Machine-learning estimates, not calculations

Formula	Theory	Remark	Work of separation [J/m²]
Fddd TiSi2(010) on Cmce KO(111)	ML-r²SCAN+rVV10	this method failed a lab check: work of separation	0.93
LaNbO4(110) covered by Ta(110)	ML-r²SCAN+rVV10	this method failed a lab check: work of separation	1.32
Hf2N2S(0001) covered by KCl(100)	ML-r²SCAN+rVV10	-	0.35
P63mc PbI2(0001) on F-43m AlAs(110)	ML-r²SCAN+rVV10	-	0.2
C2/m CuAl(001) on P-3m1 BaMg2Sb2(0001)	ML-r²SCAN+rVV10	this method failed a lab check: work of separation	1.5
Ni3B(001) covered by NiSb2(010)	ML-r²SCAN+rVV10	-	2.93
Co2MnSi(111) covered by Ag(100)	ML-r²SCAN+rVV10	-	2.66
Pm-3m SrZrO3(110) on P4/nmm LaCuOSe(100)	ML-r²SCAN+rVV10	-	1.06
ScAl3(100) covered by Al(111)	ML-r²SCAN+rVV10	-	1.98
BaSnO3(110) covered by YGe(001)	ML-r²SCAN+rVV10	this method failed a lab check: work of separation	2.13
HfGeTe4(010) covered by YGa2(10-11)	ML-r²SCAN+rVV10	this method failed a lab check: work of separation	0.85
WN(0001) covered by V3Sb(110)	ML-r²SCAN+rVV10	-	6.77